ML-r2SCAN+U and HSE06 gives BiTaO4 (space group P21/c, #14) a static εr of 75.
ML-r2SCAN and r2SCAN+rVV10 predicts that CsRb4KSb2 (space group P-6m2, #187) has a static εr of 12.
ML-r2SCAN+U and HSE06 predicts that CuGa2O4 (space group P21/m, #11) has a static εr of 12.
ML-r²SCAN gives TaMnCoGa (space group F-43m, #216) a static εr of 59.
ML-r2SCAN+U and HSE06 predicts that ZnSc2CrO6 (space group P1) has a static εr of 23.
ML-r2SCAN+U and HSE06 gives AlMoO3 (space group R3m, #160) a static εr of 9.
ML-r²SCAN gives Na2Te4O11 (space group C2221, #20) a static εr of 21.
ML-r2SCAN and r2SCAN+rVV10 predicts that Ga3B4As6N (space group R3m, #160) has a static εr of 12.